NiPdSi2 (space group Pmc21), (110) surface by ML-RPBE -> adsorption energy of H by RPBE -0.5 eV
C27CoSi26 (space group F-43m, #216), (110) surface by an ML model of the study of adsorption in HSE06 (starting from r2SCAN's structures) -> adsorption energy of O by HSE06 -0.1 eV
Nb3Pd9Rh5Ti2Y (space group C2, #5), (30-1) surface by ML-RPBE -> adsorption energy of H by RPBE -0.6 eV
CdSb2Si (space group P-4m2, #115), (101) surface by an ML model of the study of adsorption in HSE06+D4 (starting from r2SCAN+rVV10's structures) -> adsorption energy of H by HSE06+D4 -0.4 eV
TiC10 (space group Cmmm), (110) surface by an ML model of the study of adsorption in HSE06 (starting from r2SCAN+rVV10's structures) -> adsorption energy of CO by HSE06 -1.1 eV
Ni3CuGe6 (space group I4/mmm), (001) surface by ML-RPBE -> adsorption energy of O by RPBE 0.9 eV
Fe5Co6Ni2Pt intermetallic (space group Cmm2, #35), (221) surface by ML-RPBE -> adsorption energy of H by RPBE -0.5 eV
ordered Hf0.75Zr0.25V2 (space group Cm, #8), (20-1) surface by ML-RPBE -> adsorption energy of H by RPBE -0.9 eV
Be7AlN2 (beryllium aluminum nitride) (space group P4/mmm, #123), (001) surface by an ML model of the study of adsorption in HSE06+D4 (starting from r2SCAN's structures) -> adsorption energy of OH by HSE06+D4 -1.7 eV
Sc8InGa2 intermetallic (space group Immm, #71), (011) surface by ML-r²SCAN -> adsorption energy of F by r2SCAN -3.4 eV
LaMg34B70 (space group P6/m), (10-10) surface by ML-r²SCAN -> adsorption energy of H by r2SCAN -1.1 eV
CrRu2 (space group C2/m), (110) surface by ML-r²SCAN -> adsorption energy of N by r2SCAN -1.5 eV
TiNb4S4 (titanium niobium sulfide) (space group P63/mcm, #193), (0001) surface by ML-RPBE -> adsorption energy of Cl by RPBE -2.0 eV
NiPt7Sn8Te8 (nickel platinum tin telluride) (space group P1, #1), (-111) surface by ML-RPBE -> adsorption energy of CO by RPBE -1.0 eV
Co3Rh2Ru4 intermetallic (space group R-3m, #166), (0001) surface by ML-r²SCAN -> adsorption energy of O by r2SCAN 0.4 eV
VPd2Pt3 intermetallic (space group P21/m, #11), (211) surface by ML-RPBE -> adsorption energy of C by RPBE 2.0 eV